Task: estimate the ML-DFT (r2SCAN) result for SiO2/HfO2 (amorphous, oxide dipole layer with Sr/Zr = 75/25) (remark: a learned potential made the glass; this method failed a lab check; the HfO2 is largely crystalline).
Answer: threshold shift -0.946 V

Task: estimate the ML-DFT (r2SCAN) result for Au2In2Zn [Ibam, No. 72].
Answer: plasma frequency 6.47 eV

Q: What does ML-r²SCAN+rVV10 give for As3BeCs2Na4Tl [P2_1/c, No. 14]?
A: The hole mass is 1.49 m_e.

Q: What does ML-hybrid DFT (HSE06) give for amorphous 57.8MgO–31.1SiO2–11.1La2O3 (mol%) (remark: a learned potential made the glass)?
A: The predicted gap with tail states is 5.29 eV.

Q: What does ML-r²SCAN with hybrid band edges give for a ScLaO3/4H-SiC stack (remark: a learned potential made the glass; this method failed a lab check)?
A: The electron barrier is 0.35 eV.

Task: estimate the ML-DFT (r2SCAN) result for AgMg15Si16O48 [Cmm2].
Answer: mean electron effective mass 5.8 m_e

Q: What does ML-r²SCAN+rVV10 give for amorphous B57H22Ga13N8 at 2.464 g/cm³ (remark: a learned potential made the glass)?
A: The formation energy is 0.06 eV/atom.

Task: estimate the ML-DFT (r2SCAN) result for Sr2Cu4InZn3 [P-4m2].
Answer: predicted band gap 0.00 eV

Q: What does ML-DFT (r2SCAN) give for NaLiH2Os2O8 [P1]?
A: The hole mass is 14.1 m_e.

Q: What does ML-r²SCAN+rVV10 with HSE06 band edges give for Ca2PI(10-11) [R-3m] on a selenium dioxide (100) [P4_2/mbc] substrate?
A: The valence offset (film less substrate) is 3.10 eV.

Q: What does ML-HSE06 + SOC give for the germanium/Al0.3125Ga0.6875As0.9375Sb0.0625 heterojunction, coherently strained to (001)-oriented InP (remark: this method failed a lab check)?
A: The electron barrier from the first layer into the second is 0.31 eV.

Q: What does ML-r²SCAN with HSE06 band edges give for RhO2 on AlGaSb2(001) (remark: this method failed a lab check)?
A: The electron barrier is 0.90 eV.

Q: What does ML-r²SCAN+rVV10 with HSE06 band edges give for I4/mmm K2HgO2(110) on P21/c Ca3WO6(010)?
A: The valence offset (film less substrate) is 0.47 eV.

Task: estimate the ML-DFT (r2SCAN) result for YSc4In [P4/mmm].
Answer: formation energy -0.16 eV/atom

Task: estimate the ML-r²SCAN+rVV10 result for the (11-1) surface of AgScV2O7 [C2].
Answer: ionization energy 6.86 eV

Q: What does ML-DFT (r2SCAN) give for HfVSi [P4/nmm]?
A: The phonon-limited resistivity at 300 K is 15.6 μΩ cm.